A fitted model's guesses for real and hypothetical materials (not simulated directly).

TiV2WO10 (Pc, monoclinic) | ML-DFT-r2SCAN | electron effective mass 1.08 mₑ
H4Pb3Cd3Nb2O16 (Cm, monoclinic) | ML-r²SCAN+U | estimated E_g 1.49 eV
CuSn (P63/mmc), (10-11) surface | ML-DFT-r2SCAN | E_ad of S using r²SCAN -0.66 eV
Ba2InO3I (P4/nmm, tetragonal), temperature: 300 | ML-DFT-r2SCAN | κ_L (avg., isotopically pure, 300 K, r2SCAN-BTE) 1.84 W/m·K
BaZnSb2O7 (P21/c, monoclinic) | ML-DFT-HSE06 | ion-clamped dielectric constant 3.59
Ba2Tl2O5 (Ima2) | ML-DFT-HSE06 (remark: without LO-TO splitting) | ω_max(Γ) 602 1/cm
Ag2InBTe4 (I-4, tetragonal), Vac_B | ML-r²SCAN with HSE06 band edges (remark: further charges may be stable) | (+/0) thermodynamic transition level above the valence band edge 0.12 eV
orthorhombic Hf3AlN(001) on a cubic NaBr(100) substrate | ML-r²SCAN+rVV10 with HSE06 band edges (remark: this method failed a lab check) | n-type SBH 0.72 eV
Rb6Cu4Hg3C8N12 (Fd-3m, cubic) | ML-r²SCAN+rVV10 | m_h* 2.73 mₑ
ordered BeSe0.2S0.8 (R3m, rhombohedral), Se_Be | ML-DD-RSH-CAM (remark: further charges may be stable) | (0/−) thermodynamic transition level above the valence band edge 2.53 eV
CuCa2O3 (P-3m1, trigonal), Vac_O | ML-DFT-HSE06 (remark: further charges may be stable) | (+/0) thermodynamic transition level above the valence band edge 1.67 eV
RuVO4 (Cmmm, orthorhombic) | ML-DFT-r2SCAN | estimated E_g 0.00 eV